Machine-learning estimates, not calculations

CoAl(110) on top of KMgF₃(110); estimated r²SCAN+rVV10 (remark: this method failed a lab check: a work of adhesion's change between two substrates); work of separation: 0.55 J m-2